Rough figures, taken from calculations and perturbed at random

1. hexagonal GaN, Si-on-Ga substitution and Si occupying one Ga site side by side: approximate HSE06 binding energy of the neutral pair -1.01 eV
2. polar orthorhombic HfO2, single C atom replacing O adjacent to one Ta atom in place of a host Hf atom: approximate HSE06 (remark: C_O–Ta_Hf(+7) may not be converged; the host may rearrange around C_O–Ta_Hf(+5)) thermodynamic charge transition level (+7/+5) from the valence band 1.92 eV
3. Al2O3 [C2/m], interstitial sulfur diffusion, θ-phase, charge -2: approximate HSE06 migration enthalpy (along [0 1 0]) 1.83 eV
4. 3C-SiC, migration of the vanadium interstitial, q = 0, unpaired electrons: 5: approximate DFT-r2SCAN (remark: In r2SCAN, at the highest saddle, a mostly filled level lies 0.13 eV above the host's conduction edge, so with that method's gap the defect may not hold this charge there; If the spin changes on the way, to 3 unpaired electrons, the barrier in r2SCAN could be as low as 2.88 eV; If the spin changes on the way, to 3 unpaired electrons, the barrier in HSE06 could be as low as 2.90 eV; If the spin changes on the way, to 1 unpaired electrons, the barrier in r2SCAN in the smaller cell could be as low as 3.09 eV) barrier to long-range migration in three dimensions 3.26 eV
5. silicon, C_Si-Sn_Si complex: approximate HSE06 neutral-state association energy 0.35 eV
6. zinc-blende GaP, Zn on Ga's site next to interstitial H: approximate HSE06 charge transition level (0/-2) below the conduction band minimum 0.58 eV
7. InGaZnO4 [P2/m], Al_Ga-Li_Zn complex, an ordered alloy: approximate HSE06 energy lowering upon pairing, Al_Ga(0) + Li_Zn(-1) → Al_Ga–Li_Zn(-1) 0.07 eV
8. 2H-MoS2 [P63/mmc], titanium atom occupying a molybdenum site: approximate HSE06 -1/-2 level relative to the VBM 0.62 eV
9. monoclinic ZrO2, Mg_Zr-Nb_Zr pair: approximate HSE06 (remark: the host may rearrange around Mg_Zr–Nb_Zr(+2); the host may rearrange around Mg_Zr–Nb_Zr(+1)) E_C − ε(+2/+1) 4.69 eV
10. β-Ga2O3, first-neighbour pair formed by Hf occupying one Ga site and the V_O defect: approximate HSE06 binding energy (positive if they attract) (Hf_Ga(+1) + v_O(0) → Hf_Ga–v_O(+1)) -0.68 eV
11. HfZrO4 [Pc], La_Hf substitutional defect immediately neighbouring Sr at a site normally held by Hf, an ordered alloy: approximate HSE06 neutral-state association energy 0.49 eV
12. TiSi2 [Fddd], Ni migration by the vacancy mechanism, C54, on Ti's site, paired with a vacancy of Ti: approximate r2SCAN migration barrier (along [1 1 0]) 4.28 eV
13. wurtzite BeO, nearest-neighbor pair of a missing Be atom and Li on the Be site: approximate HSE06 (remark: Li_Be–v_Be can rearrange into a lower defect) charge-neutral pair binding energy 0.9 eV
14. zinc-blende InP [F-43m], Cd at a site normally held by In and a single Mg atom replacing In side by side: approximate HSE06 (remark: the host may rearrange around Cd_In–Mg_In(0)) binding energy (positive if they attract) (Cd_In(-1) + Mg_In(-1) + 2 h⁺ → Cd_In–Mg_In(0)) 0 eV
15. wurtzite AlN [P63mc], calcium in place of one aluminum atom next to gallium substituting for aluminum: approximate HSE06 E(0/-1) − E_VBM 0.95 eV
16. zinc-blende SiGe [F-43m], B on Ge's site next to P on Ge's site, an ordered alloy: approximate HSE06 binding energy (positive if they attract) (Fermi level at the valence band's top) 0.05 eV
17. α-quartz SiO2, Hf occupying one Si site in the first coordination shell of a single K interstitial: approximate HSE06 (remark: the host may rearrange around Hf_Si–K_i(-1)) transition level above valence band (+1/-1) 6.91 eV
18. bixbyite Sc2O3, interstitial Hf atoms in the +2 charge state, unpaired electrons: 2: approximate HSE06 hopping barrier for long-range diffusion (in all three dimensions) 2.24 eV
19. A-La2O3, complex of a single N atom replacing O and Y on the La sublattice at nearest-neighbour separation: approximate HSE06 transition level above valence band (0/-1) 2.44 eV
20. bixbyite In2O3, Ge on In's site next to Hf on In's site: approximate HSE06 neutral complex dissociation energy -0.03 eV
21. diamond-cubic Ge, Ga_Ge-O_i complex: approximate HSE06 (remark: at or just beyond a band edge in HSE06) ε(+1/-1) − E_V 0.05 eV
22. BN [F-43m], nearest-neighbor pair of S on the N site and C in place of one B atom: approximate HSE06 (remark: C_B–S_N(0) can rearrange into a lower defect; C_B–S_N can rearrange into a lower defect) +1/0 charge-state transition energy above the VBM 4.34 eV
23. diamond, Mg_C-Sn_C complex: approximate HSE06 ε(+2/+1) above the valence band maximum -0.08 eV
24. cubic Y2O3 [Ia-3], N_O-Si_Y complex: approximate HSE06 charge-conserving binding energy for N_O(+3) + Si_Y(+1) → N_O–Si_Y(+4) 1.27 eV
25. zinc-blende GaAs [F-43m], O_As substitutional defect with the Cu-on-Ga substitution as its nearest neighbour: approximate HSE06 ε(0/-1) − E_V -0.03 eV
26. β-Si3N4, hafnium substituting for silicon next to silicon replacing a nitrogen atom: approximate HSE06 pair binding energy at total charge 0 0.54 eV
27. rhombohedral LaAlO3, Ca on the La sublattice adjacent to a vacancy left by a missing O atom: approximate HSE06 energy lowering upon pairing, Ca_La(-1) + v_O(0) → Ca_La–v_O(-1) -0.06 eV
28. SnO2, H_int, q = +1, rutile: approximate r2SCAN long-range migration barrier (along [0 0 1]) 0.52 eV
29. CuAu-type InGaAs2, Si on Ga's site next to Zn on Ga's site, an ordered alloy: approximate HSE06 binding energy at E_F = the conduction band's bottom 0.25 eV
30. TiO2 (titania) [I4_1/amd], vanadium hopping between interstitial positions, anatase, 5+ charge state: approximate r2SCAN ΔE_m for 3D migration 1.42 eV
31. zircon-type HfSiO4, nearest-neighbour pair of F substituting for O and substitutional F on the O site: approximate HSE06 (remark: some electrons of F_O–F_O(-4) may be the host's own; the host may rearrange around F_O(-1)) binding energy (positive if they attract) (Fermi level at the conduction band's bottom) -0.09 eV
32. rutile GeO2, nearest-neighbour configuration of the N-on-O substitution and N on the O sublattice: approximate HSE06 energy released by the reaction N_O(-1) + N_O(-1) → N_O–N_O(-2) -0.24 eV